Properties predicted by machine learning:

We ran ML-r²SCAN on Sc₃Pt₂Zn (space group P4/mmm, tetragonal) and found that its B0 is 122 GPa.
When Hf3Rh2Cu (space group P4/mmm) is calculated with ML-r²SCAN, the B0 is 170 GPa.
When potassium manganese phosphate (space group P2₁, monoclinic) is calculated with ML-r2SCAN+U, the B0 is 40.2 GPa.
When Ga₄SN₂O (space group P3m1, trigonal) is calculated with ML-r²SCAN, the B0 is 79 GPa.